Calculated results with some random noise added

β-Si3N4, vacancy on the Si site beside substitutional O on the N sublattice by approximate HSE06 (remark: the host may rearrange around O_N–v_Si(0); the host may rearrange around O_N–v_Si(-1); O_N–v_Si can rearrange into a lower defect) -> transition level above valence band (0/-1) 0.69 eV
monoclinic ZrO2, Y on Zr's site by approximate HSE06 (remark: the host may rearrange around Y_Zr(+1)) -> +1/0 level relative to the VBM 0.62 eV
4H-SiC, fluorine substituting for carbon next to gallium substituting for silicon by approximate HSE06 -> thermodynamic charge transition level (+2/0) from the valence band 1.36 eV
HfO2 [Pca21], Ti substituting for Hf and an empty Hf lattice site side by side by approximate HSE06 (remark: Ti_Hf–v_Hf(-4) may not be converged; Ti_Hf–v_Hf(-5) may not be converged; Ti_Hf–v_Hf can rearrange into a lower defect) -> energy of the -4/-5 transition above the valence band top 4.92 eV
bixbyite Sc2O3, O vacancy by approximate HSE06 -> position of the 0/-1 level above the VBM 5.76 eV
beta-Ga2O3, complex of indium replacing a gallium atom and substitutional nitrogen on the oxygen sublattice by approximate HSE06 (remark: In_Ga–N_O(+4) can rearrange into a lower defect; In_Ga–N_O(+4) has rearranged away from the named sites; In_Ga–N_O(+4) may not be converged; the host may rearrange around In_Ga–N_O(+4)) -> +4/+1 ionization level above the VBM 0.22 eV
argutite (GeO2), N on O's site next to Si on Ge's site by approximate HSE06 (remark: N_O–Si_Ge(+4) has rearranged away from the named sites) -> ε(+4/0) above the valence band maximum 1.42 eV
α-Al2O3 [R-3c], nearest-neighbour pair of a single Zr atom replacing Al and La occupying one Al site by approximate HSE06 -> E(+2/+1) − E_VBM 0.2 eV
Hf0.5Zr0.5O2 in hafnia's polar orthorhombic form, with Hf and Zr in alternate (001) planes, Ga_Hf-Ta_Hf complex by approximate HSE06 (remark: the host may rearrange around Ga_Hf–Ta_Hf(+2)) -> ε(+2/+1) referenced to the valence band edge 0.56 eV
molybdenite (MoS2) [P63/mmc], Se on S's site next to Ti on Mo's site by approximate HSE06 -> energy of the 0/-1 transition above the valence band top -0.09 eV
wurtzite GaN, lithium replacing a gallium atom paired with a P_N substitution by approximate HSE06 (remark: Li_Ga–P_N(+4) can rearrange into a lower defect; Li_Ga–P_N(+4) has rearranged away from the named sites; Li_Ga–P_N(+2) can rearrange into a lower defect; Li_Ga–P_N can rearrange into a lower defect) -> E(+4/+2) − E_VBM 0.02 eV
zincite (ZnO), F on the O sublattice and Cu occupying one Zn site side by side by approximate HSE06 -> thermodynamic charge transition level (+1/0) from the valence band 2 eV